# Properties predicted by machine learning for materials that may not exist (not calculations)

CdRu2 in P6_3/mmc by ML-r²SCAN → electron-phonon resistivity at 300 K 25.6 μΩ cm